Learned estimates of DFT results for real and hypothetical materials (not simulated directly):

With ML-r²SCANh, we obtain for AlIn4Ga7As11P [Ibca] (remark: without LO-TO splitting) a highest optical phonon frequency at Γ of 358 cm^-1.
With ML-r²SCAN, we obtain for ZnIn2SnF6 [R-3] (remark: without LO-TO splitting) a highest optical phonon frequency at Γ of 401 cm^-1.
Calculations on Li3Mo2Cl9 [P6_3/m] with ML-r²SCAN+U+rVV10 (remark: without LO-TO splitting) yield a highest optical phonon frequency at Γ of 395 cm^-1.
Calculations on KNiGa2(PO4)3·2H2O [C2/c] with ML-r²SCAN+U (remark: without LO-TO splitting) yield a highest optical phonon frequency at Γ of 3670 cm^-1.
Calculations on Ni2FeSbO6 [C2/m] with ML-r²SCAN+U (remark: without LO-TO splitting) yield a highest optical phonon frequency at Γ of 710 cm^-1.
Calculations on AgCd2AlTe4 [I-42m] with ML-r²SCAN+rVV10 (remark: without LO-TO splitting) yield a highest optical phonon frequency at Γ of 306 cm^-1.
With ML-r²SCAN+U, we obtain for KFe2(PO4)2 [P21/c] (remark: without LO-TO splitting) a highest optical phonon frequency at Γ of 1170 cm^-1.
Calculations on LaV9Zn6N7 [P4_132] with ML-r²SCAN (remark: without LO-TO splitting) yield a highest optical phonon frequency at Γ of 673 cm^-1.
Calculations on La2ZnNiO6 [R-3] with ML-r²SCAN (remark: without LO-TO splitting) yield a highest optical phonon frequency at Γ of 646 cm^-1.
Calculations on SrTc2O6 [C2/m] with ML-r²SCANh (remark: without LO-TO splitting) yield a highest optical phonon frequency at Γ of 768 cm^-1.
Calculations on RuTe2F [C2/m] with ML-r²SCAN+rVV10 (remark: without LO-TO splitting) yield a highest optical phonon frequency at Γ of 388 cm^-1.
With ML-r²SCAN+rVV10, we obtain for Sn2F3CPO3I2 [P1] (remark: without LO-TO splitting) a highest optical phonon frequency at Γ of 1722 cm^-1.
Calculations on Na12Ge2Bi4Pb3Se18 [C2] with ML-r²SCAN+rVV10 (remark: without LO-TO splitting) yield a highest optical phonon frequency at Γ of 231 cm^-1.
Calculations on Sm2LuTa3O12 [C2/c] with ML-r²SCAN (remark: without LO-TO splitting) yield a highest optical phonon frequency at Γ of 840 cm^-1.
With ML-r²SCAN+rVV10, we obtain for AuGaTeS [Cc] (remark: without LO-TO splitting) a highest optical phonon frequency at Γ of 351 cm^-1.
With ML-r²SCAN+U, we obtain for BaFeF5 [C2/c] (remark: without LO-TO splitting) a highest optical phonon frequency at Γ of 568 cm^-1.
Calculations on Co2HfSi [Fm-3m] with ML-r²SCAN (remark: without LO-TO splitting) yield a highest optical phonon frequency at Γ of 271 cm^-1.
With ML-HSE, we obtain for Lu4Y4GaAl7O24 [I4_1/a] (remark: without LO-TO splitting) a highest optical phonon frequency at Γ of 806 cm^-1.
Calculations on AgFeSe2 [P-1] with ML-r²SCAN+rVV10 (remark: without LO-TO splitting) yield a highest optical phonon frequency at Γ of 276 cm^-1.
With ML-r²SCAN, we obtain for Ca4HfN4 [P-1] (remark: without LO-TO splitting) a highest optical phonon frequency at Γ of 688 cm^-1.
Calculations on Ba3SrU2O9 [C2] with ML-r²SCAN+U (remark: without LO-TO splitting) yield a highest optical phonon frequency at Γ of 708 cm^-1.
Calculations on InSb2O6 [P-31m] with ML-r²SCAN+rVV10 (remark: without LO-TO splitting) yield a highest optical phonon frequency at Γ of 637 cm^-1.
Calculations on CoPdO3 [R-3] with ML-r²SCAN+U (remark: without LO-TO splitting) yield a highest optical phonon frequency at Γ of 607 cm^-1.
Calculations on LiPbP3O9 [P-1] with ML-r²SCAN (remark: without LO-TO splitting) yield a highest optical phonon frequency at Γ of 1274 cm^-1.